Q: What does ML-HSE06 + spin-orbit coupling give for an In$_{0.4375}$Al$_{0.5625}$As$_{0.6875}$Sb$_{0.3125}$/In$_x$Al$_{1-x}$Sb (x = 0.3125) heterostructure, pseudomorphic on In$_{0.125}$Al$_{0.875}$Sb(001) (remark: this method failed a lab check)?
A: The hole barrier from the first layer into the second is -0.19 eV.

Task: estimate the ML-HSE06 + spin-orbit coupling result for a CdSe$_{1-x}$Te$_x$ (x = 0.875)/Hg$_{0.375}$Cd$_{0.625}$Se$_{0.5625}$Te$_{0.4375}$ heterostructure, pseudomorphic on CdTe(110) (remark: this method failed a lab check).
Answer: hole barrier from the first layer into the second -0.03 eV

Q: What does ML-HSE06 + spin-orbit coupling give for an Al$_{0.0625}$Ga$_{0.9375}$As$_{0.25}$P$_{0.75}$/MgS heterostructure, pseudomorphic on GaP(110) (remark: this method failed a lab check)?
A: The hole barrier from the first layer into the second is 2.20 eV.

Task: estimate the ML-HSE06 + spin-orbit coupling result for In0.125Ga0.875Sb/GaAs0.25Sb0.75 on GaSb(001) (remark: this method failed a lab check).
Answer: hole barrier from the first layer into the second 0.07 eV